# Approximate values from a learned model for materials that may not exist (not simulated directly)

At the ML-r2SCAN level, WYCa2O6 in P2_1/c (remark: without LO-TO splitting) shows a highest zone-center phonon of 782 cm-1.
At the ML-r2SCAN with hybrid band edges level, an amorphous ZrxSi1−xO2 (x = 0.6)/silicon stack (remark: a learned potential made the glass; this method failed a lab check) shows an electron barrier of 1.57 eV.